ML estimates

We ran ML-r²SCAN+U on Y<sub>4</sub>Mn<sub>3</sub>TiO<sub>12</sub> (yttrium manganese titanium oxide) in P2<sub>1</sub>/c and found that its bulk elastic modulus is 175 GPa. We ran ML-HSE on Lu<sub>2</sub>MgHfO<sub>6</sub> (lutetium magnesium hafnium oxide) in P2<sub>1</sub>/c and found that its ε<sub>inf</sub> is 3.83.